Machine-learning estimates, not calculations

[ML-r2SCAN+rVV10] InBi(001) on V(110): work of separation W_sep = 2 J/m^2
[ML-r2SCAN+rVV10] Pb(100) on KYS2(10-14) (remark: this method failed a lab check: work of separation): work of separation W_sep = 0.4 J/m^2
[ML-r2SCAN+rVV10] Na2Te(110) on LiOH(001): work of separation W_sep = 0.3 J/m^2
[ML-r2SCAN+rVV10] Li(111) on LiPb(11-20): work of separation W_sep = 1.1 J/m^2
[ML-r2SCAN+rVV10] VB2(10-12) on TiCoSb(110) (remark: this method failed a lab check: work of separation): work of separation W_sep = 3.1 J/m^2
[ML-r2SCAN+rVV10] Pd(111) on Li(100): work of separation W_sep = 3.1 J/m^2
[ML-r2SCAN+rVV10] P4/mbm Nb3Si2(100) on Fm-3m TaC(100): work of separation W_sep = 3 J/m^2
[ML-r2SCAN+rVV10] P-421m AgYTe2(100) on Fm-3m Rb2TeCl6(100): work of separation W_sep = 0.4 J/m^2
[ML-r2SCAN+rVV10] tetragonal BaTiO3(110) on K2PdCl6(110): work of separation W_sep = 0.5 J/m^2
[ML-r2SCAN+rVV10] Ce(001) on AlN(10−10) (wurtzite structure) (remark: this method failed its lab check): work of separation W_sep = 2.2 J/m^2
[ML-r2SCAN+rVV10] P6222 NbGe2(0001) on R-3 MgTiO3(01-12) (remark: this method failed a lab check: work of separation): work of separation W_sep = 1.3 J/m^2
[ML-r2SCAN+rVV10] P63mc Ru7B3(11-20) on Pnnm Pd2B(010): work of separation W_sep = 4.2 J/m^2